Estimated by a model fitted to DFT

Q: What does ML-r²SCAN+rVV10 give for a film of cubic LaMg(111) on trigonal AlPO₄(0001) (remark: this method failed a lab check: work of separation)?
A: The interface separation energy is 2.31 J/m².

Task: estimate the ML-r²SCAN+rVV10 result for a film of cubic RhSi(100) on orthorhombic AlTaO₄(010) (remark: this method failed a lab check: work of separation).
Answer: interface separation energy 1.47 J/m²

Task: estimate the ML-r²SCAN+rVV10 result for a film of orthorhombic FeAl₆(100) on c-BN(110) (remark: this method failed a lab check: work of separation).
Answer: interface separation energy 1.52 J/m²

Task: estimate the ML-r²SCAN+rVV10 result for a film of fcc Ni(100) on TiSi₂(001) (Cmcm).
Answer: interface separation energy 4.52 J/m²